Q: What does ML-r2SCAN+U give for tetragonal CaMnHf2O6 (P42mc)?
A: The electron effective mass for density of states calculations is 1.09 m_0.

Q: What does ML-r2SCAN+rVV10 give for CaAl2(NH2)8 (Pc)?
A: The electron effective mass for density of states calculations is 0.52 m_0.